Si0.51Y0.49O1.32N0.29 glass was studied in an ML model of a learned potential, where its mass density ρm equals 3.99 g/cc. cubic Os-Sn compound OsSn2 [Fm-3m, cubic] was studied in ML-PBEsol + spin-orbit coupling, where its electrical resistivity at 300 K equals 30.0 uOhm cm. amorphous Nb7Te80Ag13 was studied in ML-DFT (r2SCAN) (remark: a learned potential made the glass), where its εs equals 38.2. Within ML-DFT (r2SCAN), the PdTe2–diamond(001) interface is found to have an areal energy density of the interface of 4.30 J/m2. L12 tantalum trialuminide was studied in ML-DFT (r2SCAN), where its electrical resistivity at 300 K equals 13.0 uOhm cm. ZrCoNi4 [F-43m] was studied in ML-DFT (r2SCAN), where its bulk modulus equals 197 GPa. triclinic FeSi4P4 [P1, triclinic] (temperature: 300) was studied in ML-DFT (r2SCAN), where its isotopically pure average lattice thermal conductivity at room temperature (r2SCAN, BTE) equals 45 W m⁻¹ K⁻¹. cubic GaP(110) contacted by orthorhombic ZrPtGe(001) was studied in ML-r2SCAN+rVV10 with HSE06 band edges (remark: this method failed a lab check), where its n-type Schottky barrier equals 1.14 eV. Within ML-hybrid DFT (HSE06), the oxygen vacancy in monoclinic bismuth niobate (BiNbO4) [C2/m, monoclinic] (remark: further charges may be stable) is found to have a transition level ε(0/-) measured from the VBM of 3.32 eV. Within ML-r2SCAN+rVV10, CaO–SiO2 glass (81 mol% CaO, 19 mol% SiO2) (remark: a learned potential made the glass) is found to have an elastic modulus of 73 GPa. Within ML-DFT (r2SCAN), monoclinic AlSr2SiBO7 [P21, monoclinic] is found to have an electronic contribution to the dielectric constant of 2.85. Tc8RhGe [Amm2] was studied in ML-DFT (r2SCAN), where its plasma energy ħω_p equals 4.49 eV. orthorhombic Rh-Y compound Rh13Y3 [Amm2, orthorhombic] was studied in ML-DFT-PBEsol, where its estimated electronic band gap equals 0.00 eV. Si0.375Ge0.53125Sn0.09375/Si0.5Ge0.5 on GaAs(110) was studied in ML-HSE06 + spin-orbit coupling (remark: this method failed a lab check), where its VBO (Si0.375Ge0.53125Sn0.09375 relative to Si0.5Ge0.5) equals 0.19 eV. Within ML-hybrid DFT (HSE06), orthorhombic V3NbSc4Ba4O20 [P222, orthorhombic] is found to have an estimated electronic band gap of 4.00 eV. Within ML-r2SCAN with hybrid band edges, amorphous Lu2Si2O7 on GaN (remark: a learned potential made the glass; this method failed a lab check) is found to have a ΔEc (barrier for electrons) of 2.78 eV. Fm-3m NaCl(100) on Ia-3 AgSbF6(110) was studied in ML-r2SCAN+rVV10 with HSE06 band edges, where its VBO (NaCl relative to AgSbF6) equals 0.45 eV. Within an ML model of a dielectric-dependent hybrid + spin-orbit coupling, the PbZr0.5Hf0.5O3/YInO3 interface, strained to Ca0.5Pb0.5HfO3 (001) (remark: this method failed a lab check) is found to have a VBO (PbZr0.5Hf0.5O3 relative to YInO3) of 0.63 eV. Within ML-r2SCAN+rVV10 with HSE06 band edges, the orthorhombic Gd3NbO7(100)/4H SiC(0001)A heterojunction (remark: 4f levels left out) is found to have a VBO (Gd3NbO7 relative to SiC) of -2.59 eV. H8N23Si69 glass (density 2.165 g/cm³) was studied in ML-DFT (r2SCAN) (remark: a learned potential made the glass), where its εs equals 12.6. hexagonal SeCd3 [P63cm, hexagonal] was studied in ML-DFT (r2SCAN), where its estimated electronic band gap equals 0.00 eV. Within ML-DFT (r2SCAN), the Co–Ge antisite pair in cubic cobalt monogermanide (CoGe) [Pm-3m, cubic] (charge: 0) is found to have a formation energy of a close antisite pair of 1.94 eV. Within ML-r2SCAN+U, monoclinic cesium iron tungsten oxide (Cs4FeWO8) [C2/c, monoclinic] is found to have a rigidity modulus of 9.9 GPa. Within ML-r2SCAN+rVV10 with HSE06 band edges, interstitial Fr in FrNaTe [P4/nmm] (remark: further charges may be stable) is found to have a transition level ε(+/0) measured from the VBM of 2.56 eV. Within ML-DFT (r2SCAN), SnO2–Al2O3–In2O3–ZnO glass (80.7 mol% SnO2, 8 mol% Al2O3, 5.7 mol% In2O3, 5.7 mol% ZnO) (remark: a learned potential made the glass) is found to have an εs of 14.1. cubic uranium trioxide (UO3) [Pm-3m, cubic] was studied in ML-DFT (r2SCAN), where its hole eff. mass equals 1.02 m_e. Within ML-r2SCAN+rVV10, orthorhombic magnesium beryllium sulfide (MgBeS2) [Pmn21, orthorhombic] is found to have an isotopically pure average lattice thermal conductivity at room temperature (r2SCAN, BTE) of 21.1 W m⁻¹ K⁻¹. the IrTe2–diamond(001) interface was studied in ML-r2SCAN with HSE06 band edges (remark: this method failed a lab check), where its n-type Schottky barrier equals 4.19 eV. Within ML-DFT (r2SCAN), the neutral rhodium vacancy in rhombohedral rhodium indium oxide (RhIn3O6) [R-3, rhombohedral] (Rh-rich chemical potentials) is found to have a defect formation energy of 4.17 eV. Within ML-r2SCAN+rVV10, the (211) surface plane of cubic cesium auride (CsAu) [Fm-3m, cubic] is found to have a specific surface energy of 0.23 J/m2. Within ML-DFT (r2SCAN), rhombohedral Mg3NCl [R3m, rhombohedral] is found to have an enthalpy of formation of -0.93 eV per atom. Within an ML model of a dielectric-dependent hybrid + spin-orbit coupling, the LaAl0.5Sc0.5O3/LaAlO3 interface, strained to CaTiO3 (001) (remark: this method failed a lab check) is found to have a CBO (LaAlO3 relative to LaAl0.5Sc0.5O3) of -0.83 eV.